Estimates for ideal, clean interfaces

Task: estimate the ML-r2SCAN+rVV10 result for a hexagonal NbN(10$\bar{1}$1)/monoclinic AlNbO$_4$(001) junction (remark: this method failed a lab check: work of separation).
Answer: interfacial work of separation 2.02 J/m^2

Q: What does ML-r2SCAN+rVV10 give for a hexagonal WB$_2$(0001)/B2 TbZn(111) junction?
A: The interfacial work of separation is 3.87 J/m^2.

Q: What does ML-r2SCAN+rVV10 give for a tetragonal YB$_4$(110)/cubic YPt$_3$(100) junction?
A: The interfacial work of separation is 4.13 J/m^2.

Q: What does ML-r2SCAN+rVV10 give for a Ru(0001) coating on tetragonal zirconia-type HfO$_2$(101) (remark: this method failed a lab check: a work of adhesion's change between two substrates)?
A: The interfacial work of separation is 1.68 J/m^2.

Q: What does ML-r2SCAN+rVV10 give for a cubic AgBr(100)/orthorhombic FeP$_2$(010) junction?
A: The interfacial work of separation is 0.73 J/m^2.

Q: What does ML-r2SCAN+rVV10 give for a cubic PdCu$_3$(111)/tetragonal Ta$_2$Si(112) junction?
A: The interfacial work of separation is 3.92 J/m^2.

Task: estimate the ML-r2SCAN+rVV10 result for a hexagonal TaS$_2$(0001)/cubic ScAl$_3$(111) junction.
Answer: interfacial work of separation 1.8 J/m^2

Q: What does ML-r2SCAN+rVV10 give for a CoAl(110) coating on α-silicon nitride-type Si$_3$N$_4$(10$\bar{1}$0) (remark: this method failed its lab check)?
A: The interfacial work of separation is 2.56 J/m^2.

Task: estimate the ML-r2SCAN+rVV10 result for a cubic VH$_2$(111)/chalcopyrite AgAlTe$_2$(101) junction (remark: this method failed a lab check: work of separation).
Answer: interfacial work of separation 0.63 J/m^2

Task: estimate the ML-r2SCAN+rVV10 result for a monoclinic Ta$_6$S(001)/hexagonal WC(10$\bar{1}$1) junction.
Answer: interfacial work of separation 4.69 J/m^2

Q: What does ML-r2SCAN+rVV10 give for a hexagonal LaGa$_2$(10$\bar{1}$2)/face-centered cubic Au(110) junction?
A: The interfacial work of separation is 2.77 J/m^2.

Q: What does ML-r2SCAN+rVV10 give for an orthorhombic Ru$_2$Si(010)/cubic TmAu(100) junction?
A: The interfacial work of separation is 3.73 J/m^2.

Q: What does ML-r2SCAN+rVV10 give for a cubic Si(111)/tetragonal CsN$_3$(100) junction?
A: The interfacial work of separation is 0.67 J/m^2.

Task: estimate the ML-r2SCAN+rVV10 result for a Zr(0001) coating on corundum-type Al$_2$O$_3$(0001) (remark: this method failed a lab check: a work of adhesion's change between two substrates).
Answer: interfacial work of separation 1.95 J/m^2

Task: estimate the ML-r2SCAN+rVV10 result for a trigonal Ti$_2$O(01$\bar{1}$1)/cubic Ti$_2$C(111) junction.
Answer: interfacial work of separation 4.32 J/m^2

Q: What does ML-r2SCAN+rVV10 give for a CuAu(101) coating on TiB(210) (remark: this method has passed no lab check, and failed one on pairs that react)?
A: The interfacial work of separation is 3.32 J/m^2.

Task: estimate the ML-r2SCAN+rVV10 result for a hexagonal Tb(10$\bar{1}$0)/cubic SrTiO$_3$(110) junction (remark: this method failed a lab check: work of separation).
Answer: interfacial work of separation 2.21 J/m^2

Task: estimate the ML-r2SCAN+rVV10 result for a hexagonal Re(0001)/orthorhombic IrSi(011) junction.
Answer: interfacial work of separation 3.94 J/m^2

Q: What does ML-r2SCAN+rVV10 give for Fm-3m Fe3Al(100) on Cmcm NiB(110)?
A: The interfacial work of separation is 4.65 J/m^2.

Q: What does ML-r2SCAN+rVV10 give for a tetragonal TiAl(110)/hexagonal LaZn$_5$(10$\bar{1}$0) junction?
A: The interfacial work of separation is 2.8 J/m^2.

Q: What does ML-r2SCAN+rVV10 give for an orthorhombic Ag$_2$SO$_4$(011)/orthorhombic CaSnO$_3$(100) junction?
A: The interfacial work of separation is 1.16 J/m^2.

Q: What does ML-r2SCAN+rVV10 give for a chalcopyrite AgGaTe$_2$(101)/monoclinic CuNbO$_3$(110) junction?
A: The interfacial work of separation is 0.5 J/m^2.

Task: estimate the ML-r2SCAN+rVV10 result for a tetragonal Sn(101)/tetragonal Bi$_2$O$_2$Te(101) junction (remark: this method failed a lab check: work of separation).
Answer: interfacial work of separation 0.59 J/m^2

Task: estimate the ML-r2SCAN+rVV10 result for an orthorhombic BaZnOS(001)/trigonal SnSe$_2$(0001) junction.
Answer: interfacial work of separation 0.35 J/m^2